Estimates, from a fitted model

ML-estimated Debye temperature θ_D [K]:
Ni₄Sb₅.₆Sn₆.₄: 255
VTe₁.₉₈Se₀.₀₂ (Pmn2₁, No. 31): 169
Cr₅NiC₂: 586
ErSnFe₁₁: 372
Mg₃Co₂In₇: 252
LaB2Pd3: 336
Rb₆SrSe₄: 152
BaCo2Si9: 511
Al₂DyNi₅: 398
F (Cmce): 153
Ba₂.₅Al₂.₅In₄Bi₅: 149
CdAgPO₄: 306
Cr₀.₀₅Mn₀.₉₅As₀.₉₆₈: 296
YRu₃: 274
CeOs4B12: 559
BiEuPt: 166
O₀.₉₂S₀.₀₈ (P3₁21, No. 152): 203
Ta₄O₇: 456
Ba₂CO₄: 255
Gd2SnO2: 255
TaTe₂Pb: 129
InFePO (P4/nmm, No. 129): 326
Ta₀.₄Fe₁.₆P: 473
InCr₆S₈ (R3̄, No. 148): 321